Learned estimates of DFT results for known or invented materials (not calculations)

With ML-r²SCAN+rVV10 with HSE06 band edges, we obtain for Fd-3m NdMg2(111) on P42/nmc HfO2(101), fit 2 (remark: this method failed a lab check; 4f levels left out) a barrier height Φ_Bn of 1.42 eV.
Calculations on hexagonal TaB2(0001)/4H SiC(11-20) with ML-r²SCAN+rVV10 with HSE06 band edges (remark: this method failed a lab check) yield a barrier height Φ_Bn of 1.21 eV.
With ML-r²SCAN+rVV10 with HSE06 band edges, we obtain for Fm-3m Ag(110) on R-3m MgAl2Se4(0001) (remark: this method failed a lab check) a barrier height Φ_Bn of 0.18 eV.
Calculations on tetragonal IrO2(100)/rhombohedral CuCrO2(1-102) with ML-r²SCAN+rVV10 with HSE06 band edges (remark: this method failed a lab check) yield a barrier height Φ_Bn of 2.13 eV.
With ML-r²SCAN+rVV10 with HSE06 band edges, we obtain for hexagonal TaB2(10-12)/tetragonal AgIn5Se8(001) (remark: this method failed a lab check) a barrier height Φ_Bn of 0.53 eV.
Calculations on orthorhombic Mo2C(101)/orthorhombic SrSi6N8(110) with ML-r²SCAN+rVV10 with HSE06 band edges (remark: this method failed a lab check) yield a barrier height Φ_Bn of 2.19 eV.
With ML-r²SCAN+rVV10 with HSE06 band edges, we obtain for P6/mmm TaB2(10-11) on Pnma LaRhO3(100) (remark: this method failed a lab check) a barrier height Φ_Bn of 0.80 eV.
With ML-r²SCAN+rVV10 with HSE06 band edges, we obtain for rhombohedral Y2C(0001)/cubic CsAu(110) (remark: this method failed a lab check) a barrier height Φ_Bn of -0.16 eV.
Calculations on P63mc MoN(10-10) on I-4 ZnAl2Te4(100) with ML-r²SCAN+rVV10 with HSE06 band edges (remark: this method failed a lab check) yield a barrier height Φ_Bn of 1.16 eV.
Calculations on hexagonal YSi2(11-20)/cubic ScF3(100), coincidence cell 2 with ML-r²SCAN+rVV10 with HSE06 band edges (remark: this method failed a lab check) yield a barrier height Φ_Bn of 1.52 eV.
With ML-r²SCAN+rVV10 with HSE06 band edges, we obtain for hexagonal Ru7B3(0001)/rhombohedral Ca2PI(0001) (remark: this method failed a lab check) a barrier height Φ_Bn of 1.10 eV.
Calculations on cubic Ag(100)/tetragonal AgAlSe2(101) with ML-r²SCAN+rVV10 with HSE06 band edges (remark: this method failed a lab check) yield a barrier height Φ_Bn of 0.94 eV.
With ML-r²SCAN+rVV10 with HSE06 band edges, we obtain for cubic Rh(100)/trigonal CaI2(0001) (remark: this method failed a lab check) a barrier height Φ_Bn of 1.54 eV.
Calculations on cubic Pd(111)/orthorhombic BaPdS2(110) with ML-r²SCAN+rVV10 with HSE06 band edges (remark: this method failed a lab check) yield a barrier height Φ_Bn of 0.15 eV.
Calculations on cubic Nb(110)/tetragonal NdOCl(001) with ML-r²SCAN+rVV10 with HSE06 band edges (remark: this method failed a lab check; 4f levels left out) yield a barrier height Φ_Bn of 1.63 eV.
With ML-r²SCAN+rVV10 with HSE06 band edges, we obtain for hexagonal Hf3Al3C5(0001)/orthorhombic SrCO3(100) (remark: this method failed a lab check) a barrier height Φ_Bn of 1.55 eV.
Calculations on hexagonal Zr(10-10)/cubic MgAl2O4(100) with ML-r²SCAN+rVV10 with HSE06 band edges (remark: this method failed a lab check) yield a barrier height Φ_Bn of 2.33 eV.
Calculations on cubic Pt(111)/cubic BaO(100) with ML-r²SCAN+rVV10 with HSE06 band edges (remark: this method failed a lab check) yield a barrier height Φ_Bn of 1.64 eV.
Calculations on cubic TiC(100)/cubic TlBr(110) with ML-r²SCAN+rVV10 with HSE06 band edges (remark: this method failed a lab check) yield a barrier height Φ_Bn of 0.46 eV.
With ML-r²SCAN+rVV10 with HSE06 band edges, we obtain for P21/m HfTe3(001) on 4H SiC(11-20) (remark: this method failed a lab check) a barrier height Φ_Bn of 2.10 eV.
Calculations on trigonal Sb2Te(0001)/cubic NdN(100) with ML-r²SCAN+rVV10 with HSE06 band edges (remark: this method failed a lab check; 4f levels left out) yield a barrier height Φ_Bn of -0.03 eV.
With ML-r²SCAN+rVV10 with HSE06 band edges, we obtain for hexagonal ZrB2(11-20)/tetragonal ZnAl2Se4(100) (remark: this method failed a lab check) a barrier height Φ_Bn of 1.53 eV.
With ML-r²SCAN+rVV10 with HSE06 band edges, we obtain for P42/mnm MoO2(100) on Fddd SrN6(011) (remark: this method failed a lab check) a barrier height Φ_Bn of 3.07 eV.
With ML-r²SCAN+rVV10 with HSE06 band edges, we obtain for tetragonal NbP(001)/trigonal Ba5Ta4O15(0001) (remark: this method failed a lab check) a barrier height Φ_Bn of 0.35 eV.